These calculated values have been blurred a little, so none is exact

## OZn, F_O-Mg_Zn
approximate DFT-HSE06 results
pairing energy (positive if bound) for n-type limit, EF = Ec: 0.09 eV

## Si2N2O (Cmc21), P migration by the interstitial mechanism, orthorhombic, charge +1
approximate DFT-HSE06 results
migration barrier Em in the [0 0 1] direction: 0.86 eV